Surrogate-model predictions

{"formula": "monoclinic ZrO2", "sg": "P21/c", "case": "vacancy of O next to interstitial K", "xc": "estimated hybrid DFT (HSE06)", "remark": "shallow levels aren't counted", "transition level above valence band (+2/+1) [eV]": 3.57}
{"formula": "4H-SiC", "case": "interstitial vanadium atom complexed with silicon-site gallium", "xc": "estimated hybrid DFT (HSE06)", "remark": "shallow levels aren't counted", "transition level below conduction band (0/-1) [eV]": 0.24}
{"formula": "HfZrO4", "sg": "Pc", "case": "Hf_{i}-V_{O}, chemically ordered alloy", "xc": "ML-hybrid DFT (HSE06)", "binding energy (positive if they attract) (between neutral defects) [eV]": 1.69}
{"formula": "α-Al2O3", "case": "In_{Al}-Ag_{Al}", "xc": "ML-estimated hybrid DFT (HSE06)", "binding energy (positive if they attract) (Ag_Al(+1) + In_Al(0) → Ag_Al–In_Al(+1)) [eV]": 0.18}